Rough figures, taken from calculations and perturbed at random

With approximate HSE06, we obtain for a defect pair of a lanthanum substitutional on hafnium and a strontium substitutional on hafnium in ordered Hf₀.₅Zr₀.₅O₂ (Pc) (ordered arrangement of the alloy atoms) a pairing energy (positive means attraction) for neutral defects of 0.18 eV.
Calculations on C on Ga's site next to Zn on Ga's site in wurtzite GaN (P63mc) with approximate HSE06 yield a (+/0) donor level above the valence band of 1.01 eV.
With approximate HSE06, we obtain for a defect pair of a silicon substitutional on aluminum and an yttrium substitutional on aluminum in wurtzite AlN a pairing energy (positive means attraction) for Si_Al• + Y_Al× + e⁻ → (Si_Al–Y_Al)× of 0.52 eV.
Calculations on an oxygen divacancy in HfO₂ (Pca2₁) with approximate HSE06 yield a pairing energy (positive means attraction) for V_O•• + V_O•• → (V_O–V_O)•••• of 0.17 eV.
With approximate HSE06, we obtain for a defect pair of a carbon substitutional on aluminum and a zinc substitutional on aluminum in alpha-Al₂O₃ (remark: C_Al–Zn_Al(-3) has rearranged away from the named sites; the host may rearrange around C_Al–Zn_Al(-3)) a (2−/3−) triple acceptor level above the valence band of 6.13 eV.
With approximate HSE06, we obtain for an oxygen interstitial in low quartz (SiO₂) a (+/0) donor level above the valence band of 1.51 eV.
With approximate HSE06, we obtain for a defect pair of a carbon substitutional on oxygen and a lanthanum substitutional on zirconium in baddeleyite (ZrO₂) (remark: the host may rearrange around C_O–La_Zr(+5); C_O–La_Zr(+5) may not be converged; C_O(+6) may not be converged) a pairing energy (positive means attraction) for C_O•••••• + La_Zr′ → (C_O–La_Zr)••••• of 1.88 eV.
With approximate HSE06, we obtain for a defect pair of platinum on a lattice site and lithium in an interstitial position in diamond cubic Si (Fd3̄m) a pairing energy (positive means attraction) for p-type limit, E_F = E_v of 0.23 eV.